Estimated by a model fitted to DFT

According to ML-predicted HSE06, the As–La complex (As_Hf–La_Zr) in monoclinic HfZrO₄ (hafnium zirconate) in Pc (ordered alloy) has a binding energy E_b ((As_Hf-La_Zr) (q = 0) from As_Hf (q = +1) + La_Zr (q = -1), energy cost of separating the pair) of 0.65 eV.
According to ML-estimated HSE06, La on Y's site next to interstitial Mn in cubic Y2O3 in Ia-3 has a binding energy E_b (neutral pair from neutral constituents, energy cost of separating the pair) of 0.13 eV.
According to ML-estimated HSE06, the B–Li complex (B_C–Liᵢ) in diamond (carbon) has a binding energy E_b ((B_C-Liᵢ) (q = 0) from B_C (q = -1) + Liᵢ (q = +1), energy cost of separating the pair) of 1.53 eV.
According to ML-estimated HSE06, the Cu–vacancy complex (Cu_Sc–Va_Sc) in cubic scandium sesquioxide in Ia3̄ has a binding energy E_b ((Cu_Sc-Va_Sc) (q = 0) from Cu_Sc (q = 0) + Va_Sc (q = 0), energy cost of separating the pair) of 1.3 eV.
At the ML-HSE06 level, the As–S complex (As_N–S_N) in β-trisilicon tetranitride shows a binding energy E_b (neutral pair from neutral constituents, energy cost of separating the pair) of 0.31 eV.
At the ML-HSE06 level, a zirconium atom occupying a zinc lattice site paired with a boron atom occupying a zinc lattice site in zinc-blende ZnTe shows a binding energy E_b (neutral pair from neutral constituents, energy cost of separating the pair) of 0.33 eV.
According to estimated HSE06, the B–Ta complex (B_Si–Ta_Si) in 4H-carborundum in P6₃mc has a binding energy E_b ((B_Si-Ta_Si) (q = -1) from B_Si (q = -1) + Ta_Si (q = 0), energy cost of separating the pair) of 0.3 eV.
According to estimated HSE06, the Mn–N complex (Mn_Hf–Nᵢ) in monoclinic hafnium(IV) oxide has a binding energy E_b ((Mn_Hf-Nᵢ) (q = +1) from Mn_Hf (q = -1) + Nᵢ (q = +2), energy cost of separating the pair) of 1.62 eV.
According to ML-estimated HSE06, the Ba–Mn complex (Ba_Ga–Mnᵢ) in zincblende gallium(III) antimonide in F4̄3m has a binding energy E_b (neutral pair from neutral constituents, energy cost of separating the pair) of 0.91 eV.
According to surrogate HSE06, Te on O's site next to Zr on Si's site in alpha-quartz SiO2 in P3221 has a binding energy E_b (neutral pair from neutral constituents, energy cost of separating the pair) of 0.49 eV.
According to estimated HSE06, the Ba–Ge complex (Ba_Al–Ge_Al) in alpha-aluminum(III) oxide has a binding energy E_b ((Ba_Al-Ge_Al) (q = -4) from Ba_Al (q = -1) + Ge_Al (q = -3), energy cost of separating the pair) of -0.49 eV.
At the ML-estimated HSE06 level, Al on La's site next to Te on O's site in hexagonal La2O3 in P-3m1 shows a binding energy E_b ((Al_La-Te_O) (q = +4) from Al_La (q = 0) + Te_O (q = +4), energy cost of separating the pair) of 1.96 eV.
At the ML-estimated HSE06 level, the Li–Y complex (Li_Ti–Y_Sr) in tetragonal strontium titanium trioxide shows a binding energy E_b (Fermi energy at the conduction band edge, energy cost of separating the pair) of 0.06 eV.
At the ML-HSE06 level, the Ag–W complex (Ag_Ga–W_Ga) in wurtzite gallium mononitride shows a binding energy E_b ((Ag_Ga-W_Ga) (q = -1) from Ag_Ga (q = -2) + W_Ga (q = +1), energy cost of separating the pair) of 1.18 eV.
According to ML-HSE06, the Pd–Cr complex (Pd_Si–Crᵢ) in diamond cubic elemental silicon in Fd3̄m has a binding energy E_b (Fermi energy at the valence band edge, energy cost of separating the pair) of 0.45 eV.
At the estimated HSE06 level, the vacancy–Fe complex (Va_O–Feᵢ) in sinoite (disilicon dinitride oxide) shows a binding energy E_b ((Va_O-Feᵢ) (q = -2) from Va_O (q = -2) + Feᵢ (q = 0), energy cost of separating the pair) of 2.23 eV.
According to surrogate HSE06, the C–Se complex (C_As–Se_As) in CuAu-I ordered GaInAs₂ in P4̄m2 (ordered alloy) has a binding energy E_b ((C_As-Se_As) (q = 0) from C_As (q = -1) + Se_As (q = +1), energy cost of separating the pair) of 0.29 eV.
According to estimated HSE06, Hf on Ti's site next to Si on Ti's site in anatase TiO2 in I41/amd has a binding energy E_b (neutral pair from neutral constituents, energy cost of separating the pair) of 0.02 eV.
According to surrogate HSE06, Ca on Ga's site next to Mo on Ga's site in beta-Ga2O3 in C2/m has a binding energy E_b (Fermi energy at the conduction band edge, energy cost of separating the pair) of 0.06 eV.
According to estimated HSE06, the Na–Cu complex (Na_Zn–Cuᵢ) in wurtzite zinc monoxide has a binding energy E_b ((Na_Zn-Cuᵢ) (q = 0) from Na_Zn (q = -1) + Cuᵢ (q = +1), energy cost of separating the pair) of 0.87 eV.
At the surrogate HSE06 level, the Ge–Sb complex (Ge_Si–Sb_Ge) in zincblende SiGe (ordered alloy) shows a binding energy E_b ((Ge_Si-Sb_Ge) (q = +1) from Ge_Si (q = 0) + Sb_Ge (q = +1), energy cost of separating the pair) of 0.04 eV.
According to ML-estimated HSE06, the C–Si complex (C_Zr–Si_O) in monoclinic zirconium(IV) oxide in P2₁/c has a binding energy E_b ((C_Zr-Si_O) (q = +4) from C_Zr (q = 0) + Si_O (q = +4), energy cost of separating the pair) of 4.33 eV.
According to ML-predicted HSE06, the B–Li complex (B_W–Liᵢ) in 2H-tungsten(IV) selenide has a binding energy E_b ((B_W-Liᵢ) (q = -1) from B_W (q = -2) + Liᵢ (q = +1), energy cost of separating the pair) of 1.09 eV.
According to surrogate HSE06, Cu on Mo's site next to Mg on Mo's site in 2H-MoS2 in P63/mmc has a binding energy E_b (Fermi energy at mid-gap, energy cost of separating the pair) of 0.57 eV.